Approximate values from a learned model for materials that may not exist (not first-principles results).

With ML-r²SCAN+rVV10 with HSE06 band edges, we obtain for P42/mnm TiO2(100) on F-43m InSb(111)A a valence offset (film less substrate) of -3.09 eV.
With ML-DFT-r2SCAN, we obtain for Ti4V7GaRuAu3 (space group No. 150) an estimated band gap of 0.00 eV.